# Machine-learning estimates for real and hypothetical materials (not first-principles results)

Calculations on K2ZnGe2O6 (C2221, orthorhombic) with ML-r2SCAN yield an electron effective mass of 0.43 m_e. With ML-r2SCAN+U, we obtain for Cs2MoF7 (C2/c, monoclinic) an electron effective mass of 26.4 m_e. Calculations on Ag3Sb3O6(AsO4)2 (P21/c) with ML-r2SCAN yield an electron effective mass of 0.33 m_e. Calculations on MgB7 (Amm2) with ML-r2SCAN yield an electron effective mass of 0.45 m_e. With ML-r2SCAN, we obtain for LiBeP (P4/nmm) an electron effective mass of 0.36 m_e. With ML-r2SCAN+U, we obtain for Ba3VCr2Mo2O11 (P-1) an electron effective mass of 5.0 m_e. With ML-r2SCAN, we obtain for Tl2MgF8 (C2/m, monoclinic) an electron effective mass of 0.53 m_e. With ML-r2SCAN+rVV10, we obtain for Cs4Mo2WSe8 (I4/mcm, tetragonal) an electron effective mass of 3.1 m_e. With ML-HSE06 with spin-orbit coupling where it matters, over all directions, we obtain for BaCaSnS4 (P21/m) an electron effective mass of 0.65 m_e. Calculations on PbTi2SnO6 (P212121, orthorhombic) with ML-r2SCAN+U yield an electron effective mass of 2.8 m_e. Calculations on La3AlVS7 (P63, hexagonal) with ML-r2SCAN yield an electron effective mass of 4.4 m_e. Calculations on Nd2HgO4 (C2/m, monoclinic) with ML-r2SCAN yield an electron effective mass of 1.12 m_e. With ML-r2SCAN+U, we obtain for DyCrTiO6 (P-31c, trigonal) an electron effective mass of 3.2 m_e. With ML-r2SCAN+rVV10, we obtain for C9H13NO6Se (P21) an electron effective mass of 5.2 m_e. With ML-r2SCAN, we obtain for SrCaGePtF12 (P-31c, trigonal) an electron effective mass of 13.9 m_e. With ML-r2SCAN+rVV10, we obtain for ordered SeI0.5Br0.5 (R-3c, rhombohedral) an electron effective mass of 0.28 m_e.